Machine-learning estimates, not calculations

## dicobalt silicide (001) (Pnma) grown on dititanium nitride (111) (P4_2/mnm)
estimated r2SCAN+rVV10 results
work of separation: 4.16 J/m^2

## titanium diselenide (0001) (P-3m1) grown on zirconium monotelluride (10-11) (P-6m2)
estimated r2SCAN+rVV10 results
work of separation: 1.44 J/m^2